ML estimates for possibly hypothetical materials (not first-principles results).

CuGaSi2 (P3m1) / ML-r2SCAN meta-GGA / J_s 0.02 T
TiLa2HfTe (P4/mmm, no. 123) / ML-r2SCAN+rVV10 / unscreened intraband plasma energy 2.9 eV
Sr3Al9Fe15Au2 (Cmcm, no. 63) / ML-r2SCAN meta-GGA / Im ε_inter at ħω = 2 eV 16
NaGa3O2H6 (P-3m1, no. 164) / ML-r2SCAN shifted to the HSE06 gap / n(589 nm) 1.8
Si (001) with a TaPt3 overlayer / ML-r2SCAN with HSE06 band edges (remark: this method failed a lab check) / p-SBH 0.5 eV
HfH2 (Fm-3m, no. 225) / ML-r2SCAN meta-GGA / Im ε_inter at ħω = 0.5 eV 38
RaPo (P6_3/mmc, no. 194) / ML-r2SCAN shifted to the HSE06 gap / direct-transition absorption coefficient α(589 nm) 1 per μm
NaAgH2Br4 (I222) / ML-r2SCAN+rVV10 / c-axis electron effective mass 0.4 m0
Ni2B (101) [I4/mcm]/SrSnO3 (001) [Pnma] interface / ML-r2SCAN+rVV10 / shortest interatomic distance across the interface 1.7 angstrom
SrBaRh4O8 (P31m, no. 157) / ML-r2SCAN meta-GGA / r2SCAN gap without SOC 1.1 eV
Mg4In2Te5 (I4_1/amd, no. 141) / ML-r2SCAN+rVV10 / net magnetic moment μ 0.00 μ_B/atom
F2LaCo (Cmcm, no. 63) / ML-r2SCAN+rVV10 / bulk modulus (K) 78 GPa
PtZrO2 (P6_3/mmc, no. 194) / ML-r2SCAN meta-GGA / ⟨ω_ph⟩ 300 cm⁻¹
Lu(OH)2Br (P2_1/m, no. 11) / ML-r2SCAN and r2SCAN+rVV10 / ionic dielectric constant 6
LaYGa2O6 (P31m, no. 157) / ML-r2SCAN meta-GGA / Young's modulus of elasticity 206 GPa
BaMgRu2O8 (P-3) / ML-r2SCAN meta-GGA / d ln μ/d ln V of the magnetic moment μ 0.0